Surrogate-model predictions for real and hypothetical materials (not first-principles results):

Task: estimate the ML-r2SCAN meta-GGA result for crystalline TaVN2/SiO2 (remark: a learned potential made the glass).
Answer: unrelaxed W_sep 1.1 J m-2

Q: What does ML-r2SCAN meta-GGA give for AuSc/HfSiO4, interfacial oxygen 2 nm⁻² (remark: a learned potential made the glass)?
A: The unrelaxed W_sep is 2.5 J m-2.

Q: What does ML-r2SCAN meta-GGA give for Hf3Zn/Al2O3 (remark: a learned potential made the glass)?
A: The unrelaxed W_sep is 3.0 J m-2.

Q: What does ML-r2SCAN meta-GGA give for Si3Y on amorphous HfO2 (remark: a learned potential made the glass)?
A: The unrelaxed W_sep is 2.0 J m-2.

Q: What does ML-r2SCAN meta-GGA give for IrPt on amorphous Al2O3 (remark: a learned potential made the glass)?
A: The unrelaxed W_sep is 1.2 J m-2.

Q: What does ML-r2SCAN meta-GGA give for crystalline Os3Tc on amorphous Al2O3 with 7 O/nm² between them (remark: a learned potential made the glass)?
A: The unrelaxed W_sep is 1.3 J m-2.

Q: What does ML-r2SCAN meta-GGA give for crystalline MoZrC2/ZrO2 (remark: a learned potential made the glass)?
A: The unrelaxed W_sep is 2.0 J m-2.

Task: estimate the ML-r2SCAN meta-GGA result for crystalline W3Lu/HfO2 (remark: a learned potential made the glass).
Answer: unrelaxed W_sep 3.8 J m-2

Q: What does ML-r2SCAN meta-GGA give for Y3Cd/SiO2 (remark: a learned potential made the glass)?
A: The unrelaxed W_sep is 3.1 J m-2.

Task: estimate the ML-r2SCAN meta-GGA result for SrSi3 on amorphous ZrO2 (remark: a learned potential made the glass).
Answer: unrelaxed W_sep 1.8 J m-2

Task: estimate the ML-r2SCAN meta-GGA result for AuMo on amorphous ZrO2 (remark: a learned potential made the glass).
Answer: unrelaxed W_sep 1.3 J m-2

Q: What does ML-r2SCAN meta-GGA give for crystalline AgNi/Al2O3 (remark: a learned potential made the glass)?
A: The unrelaxed W_sep is 0.9 J m-2.

Q: What does ML-r2SCAN meta-GGA give for crystalline Pt3AlN4 on amorphous ZrO2 with 7 O/nm² between them (remark: a learned potential made the glass)?
A: The unrelaxed W_sep is 3.6 J m-2.

Q: What does ML-r2SCAN meta-GGA give for Ga3Cu/Al2O3 (remark: a learned potential made the glass)?
A: The unrelaxed W_sep is 0.6 J m-2.

Task: estimate the ML-r2SCAN meta-GGA result for crystalline Re3TcN4/HfO2, interfacial oxygen 7 nm⁻² (remark: a learned potential made the glass).
Answer: unrelaxed W_sep 3.4 J m-2

Q: What does ML-r2SCAN meta-GGA give for Mo3Sr on amorphous SiO2 (remark: a learned potential made the glass)?
A: The unrelaxed W_sep is 2.2 J m-2.

Task: estimate the ML-r2SCAN meta-GGA result for largely disordered AgRe/ZrO2 (remark: a learned potential made the glass).
Answer: unrelaxed W_sep 1.0 J m-2

Task: estimate the ML-r2SCAN meta-GGA result for crystalline Cr3Ru on amorphous Al2O3 (remark: a learned potential made the glass).
Answer: unrelaxed W_sep 2.6 J m-2

Q: What does ML-r2SCAN meta-GGA give for crystalline W3Al/HfO2 (remark: a learned potential made the glass)?
A: The unrelaxed W_sep is 3.0 J m-2.

Q: What does ML-r2SCAN meta-GGA give for crystalline MoTiN2/HfO2 (remark: a learned potential made the glass)?
A: The unrelaxed W_sep is 2.0 J m-2.

Task: estimate the ML-r2SCAN meta-GGA result for largely disordered WY/HfSiO4, interfacial oxygen 4.5 nm⁻² (remark: a learned potential made the glass).
Answer: unrelaxed W_sep 2.9 J m-2

Q: What does ML-r2SCAN meta-GGA give for crystalline Ti3TaN4/Al2O3, interfacial oxygen 7 nm⁻² (remark: a learned potential made the glass)?
A: The unrelaxed W_sep is 4.1 J m-2.

Q: What does ML-r2SCAN meta-GGA give for Hf3La/SiO2 (remark: a learned potential made the glass)?
A: The unrelaxed W_sep is 2.5 J m-2.

Q: What does ML-r2SCAN meta-GGA give for Sc3Nb/HfSiO4, interfacial oxygen 2 nm⁻² (remark: a learned potential made the glass)?
A: The unrelaxed W_sep is 3.3 J m-2.

Task: estimate the ML-r2SCAN meta-GGA result for Zn3W/HfO2 (remark: a learned potential made the glass).
Answer: unrelaxed W_sep 1.1 J m-2

Task: estimate the ML-r2SCAN meta-GGA result for Mo3Tc/Al2O3 (remark: a learned potential made the glass).
Answer: unrelaxed W_sep 2.3 J m-2

Task: estimate the ML-r2SCAN meta-GGA result for BeNb on amorphous Al2O3 (remark: a learned potential made the glass).
Answer: unrelaxed W_sep 2.7 J m-2

Task: estimate the ML-r2SCAN meta-GGA result for RuIr/HfO2 (remark: a learned potential made the glass).
Answer: unrelaxed W_sep 2.1 J m-2

Task: estimate the ML-r2SCAN meta-GGA result for crystalline Cr3Nb/Al2O3, interfacial oxygen 2 nm⁻² (remark: a learned potential made the glass).
Answer: unrelaxed W_sep 2.7 J m-2

Q: What does ML-r2SCAN meta-GGA give for Tl on amorphous Al2O3 with 4.5 O/nm² between them (remark: a learned potential made the glass)?
A: The unrelaxed W_sep is 2.0 J m-2.

Task: estimate the ML-r2SCAN meta-GGA result for W3Lu on amorphous HfO2 (remark: a learned potential made the glass).
Answer: unrelaxed W_sep 3.5 J m-2

Q: What does ML-r2SCAN meta-GGA give for crystalline Ti3Au on amorphous HfSiO4 with 2 O/nm² between them (remark: a learned potential made the glass)?
A: The unrelaxed W_sep is 2.7 J m-2.